{"formula": "RbB3O3", "sg": "C2/m", "xc": "ML-r2SCAN", "zero point energy [meV/atom]": 110}
{"formula": "Ag2 Al2 Y3", "sg": "Immm, no. 71", "xc": "ML-r2SCAN", "zero point energy [meV/atom]": 26.3}
{"formula": "ZnMnCr4O8", "sg": "I4/mmm", "xc": "ML-r²SCAN+U", "zero point energy [meV/atom]": 73.7}
{"formula": "Ga1 Nb1 O4", "sg": "C2, no. 5", "xc": "ML-r2SCAN", "zero point energy [meV/atom]": 71.3}
{"formula": "Ge1 Ni1 Pd1 Ti1", "sg": "C222, no. 21", "xc": "ML-r2SCAN", "zero point energy [meV/atom]": 32.6}
{"formula": "Co16 Hf6 K7", "sg": "I4/mmm, no. 139", "xc": "ML-r2SCAN", "zero point energy [meV/atom]": 27.5}
{"formula": "In1 Rh1 Ti1 V1", "sg": "F4̄3m, no. 216", "xc": "ML-r2SCAN", "zero point energy [meV/atom]": 33.0}
{"formula": "Br8 Ca2 Cu1 Sr1", "sg": "P1̄, no. 2", "xc": "ML-r2SCAN", "zero point energy [meV/atom]": 21.1}